Estimated by a model fitted to DFT

| formula | case | functional | stabilization energy of the pair in Be_i(+2) + H_i(+1) → Be_i–H_i(+3) [eV] |
|---|---|---|---|
| wurtzite GaN | Be at an interstitial site paired with interstitial H at nearest-neighbour distance | ML-predicted HSE06 | -0.73 |